LaMg4Ag2 (space group P42/mnm) by ML-r2SCAN+rVV10 → interband ε2 (1 eV) 43
PtPd$_6$La$_2$P (space group C2/m, monoclinic) by ML-DFT (r2SCAN) → interband ε2 (1 eV) 29
Ge$_2$NiPdC (space group P4/mmm, tetragonal) by ML-DFT (r2SCAN) → interband ε2 (1 eV) 29
OsSn$_7$Ni$_{16}$Sc$_7$ (space group P6$_3$/mmc, hexagonal) by ML-DFT (r2SCAN) → interband ε2 (1 eV) 39
Ru$_6$Ba$_3$F (space group Pnma, orthorhombic) by ML-DFT (r2SCAN) → interband ε2 (1 eV) 25
Nb2Ni5Ru (space group Pbam) by ML-DFT (r2SCAN) → interband ε2 (1 eV) 43
Al$_2$ZnRh (space group P6$_3$/mmc, hexagonal) by ML-DFT (r2SCAN) → interband ε2 (1 eV) 11
Ag$_2$Mg$_5$La (space group Immm, orthorhombic) by ML-DFT (r2SCAN) → interband ε2 (1 eV) 33